At the ML-DFT-r2SCAN level, orthorhombic In2LaAu (Cmcm) shows a reflectivity (550 nm) of 58.5 %.